All results below come from a machine-learned surrogate that estimates what the named method would give; none is a calculation or measurement. Some random noise has been added.

Turning to substitutional C placed at the YPb2 (relaxed from COD 1523371)-on-SiGe(110) interface (remark: an idealized interface), the ML-predicted r2SCAN solute segregation energy (energy with the dopant at its preferred interface site less that with it in the semiconductor) amounts to -0.9 eV.
At the ML-predicted r2SCAN level, the dopant segregation energy (best interface site relative to the semiconductor interior, negative if the interface is preferred) for interstitial Ag at the amorphous La2O3/Ge(001) interface (remark: an idealized interface; a learned potential made the glass) is about -1.8 eV.
In the ML-predicted r2SCAN description of the ZrW2/Si(110) heterointerface hosting interstitial Co (remark: an idealized interface), the segregation energy (energy change on moving the dopant from inside the semiconductor to its most stable interface site) is about -2.3 eV.
ML-predicted r2SCAN predicts the segregation energy (best interface site versus semiconductor bulk, negative values favour pile-up) for an interface between RhSi and Si(001) containing the S_i defect (remark: an idealized interface) to be about -1.44 eV.
Density functional theory with ML-predicted r2SCAN puts the best-site segregation energy (interface minus semiconductor interior) for Ge occupying one Si site at the interface that Si(110) forms with Hf (remark: an idealized interface) at -0.36 eV.
ML-predicted r2SCAN segregation energy per dopant atom for the Sc_i defect at an interface site in the YCu5 (relaxed from COD 2106139)/Si(001) stack (remark: an idealized interface): -2.1 eV.
System: an extra Co atom between lattice sites placed at the Ta2Si-on-Si(001) interface (remark: an idealized interface); functional: ML-predicted r2SCAN; interfacial segregation energy (energy at the preferred interface site, taking the semiconductor interior as zero): -2.61 eV.
The ML-predicted r2SCAN result for the segregation energy per dopant atom of the Hf_i defect at the junction of Nb (bcc) and Si(110) (remark: an idealized interface) is -2.8 eV.
The ML-predicted r2SCAN segregation energy per atom (most stable interface position minus a position inside the semiconductor) for Ni2Si (Co2Si type) on Ge(110) with Ga on a host lattice site at the interface (remark: an idealized interface) is -0.4 eV.
The segregation energy (dopant energy at the best interface site minus that inside the semiconductor) for Zr at an interstitial site at the interface between PdIn and Ge(001) (remark: an idealized interface), according to ML-predicted r2SCAN, is about -2.4 eV.
For Ti on Ge(001) with Al at a site normally held by Ge at the interface (remark: an idealized interface), we find the ML-predicted r2SCAN interface segregation energy to be -0.7 eV.
For a system consisting of an extra Al atom between lattice sites at the interface of Y3Si5 on Ge(001) (remark: an idealized interface), the ML-predicted r2SCAN segregation energy (best interface site versus semiconductor bulk, negative values favour pile-up) is about -2.7 eV.
Q: What is the ML-predicted r2SCAN segregation energy (final minus initial energy as the dopant leaves the semiconductor interior for the best interface site) for the P-on-Si substitution at an interface site in the Ta (bcc)/Si(110) stack (remark: an idealized interface)? A: -1.5 eV.
Result for a single Cr interstitial at the interface of Si(110) with an overlayer of Ir (remark: an idealized interface), ML-predicted r2SCAN level, segregation energy (final minus initial energy as the dopant leaves the semiconductor interior for the best interface site): about -2.0 eV.
